# Approximate values from a learned model for possibly hypothetical materials

[ML-r2SCAN+rVV10] P21/c Pd7Se2(001) on I-4 BAsO4(100) (remark: this method failed a lab check): work of separation = 0.48 J/m²
[ML-r2SCAN+rVV10] Pbcn Mo2C(101) on F-43m GaSb(110) (remark: this method failed a lab check): work of separation = 2.43 J/m²
[ML-r2SCAN+rVV10] Al2O3 (100) (C2/m) deposited on Ta3S2 (010) (Aem2) (remark: this method failed a lab check): work of separation = 0.31 J/m²
[ML-r2SCAN+rVV10] Pm-3m RbCaF3(110) on P4/mmm K2PdCl4(201) (remark: this method failed a lab check): work of separation = 0.46 J/m²
[ML-r2SCAN+rVV10] In (101) (I4/mmm) deposited on ScNi2 (111) (Fd-3m) (remark: this method failed a lab check): work of separation = 2.83 J/m²
[ML-r2SCAN+rVV10] CaO2 (001) (I4/mmm) deposited on CdAs2 (100) (I4122) (remark: this method failed a lab check): work of separation = 0.70 J/m²
[ML-r2SCAN+rVV10] ZrGa3 (001) (I4/mmm) deposited on BiVO4 (11-1) (C2/c) (remark: this method failed a lab check): work of separation = 1.21 J/m²
[ML-r2SCAN+rVV10] ZnTe (110) (F-43m) deposited on Ca4Sb2O (001) (I4/mmm) (remark: this method failed a lab check): work of separation = 0.39 J/m²
[ML-r2SCAN+rVV10] W (100) (Im-3m) deposited on TiAl3 (001) (I4/mmm) (remark: this method failed a lab check): work of separation = 5.26 J/m²
[ML-r2SCAN+rVV10] F-43m InSb(110) on R-3m GeSb2Te4(0001) (remark: this method failed a lab check): work of separation = 0.26 J/m²
[ML-r2SCAN+rVV10] PrB6 (111) (Pm-3m) deposited on W (100) (Im-3m) (remark: this method failed a lab check): work of separation = 3.65 J/m²
[ML-r2SCAN+rVV10] Pnma Ni2Ge(101) on F-43m ZnTe(100) (remark: this method failed a lab check): work of separation = 1.42 J/m²